Estimates for ideal, clean interfaces

Task: estimate the surrogate r2SCAN+rVV10 result for tetragonal Mo$_{3}$B$_{2}$(110)/hexagonal Nb$_{4}$AlC$_{3}$(0001).
Answer: W$_{sep}$ 5.54 J/m^2

Task: estimate the surrogate r2SCAN+rVV10 result for Pmn21 TaIrTe4(001) on Fm-3m ThN(111).
Answer: W$_{sep}$ 1.9 J/m^2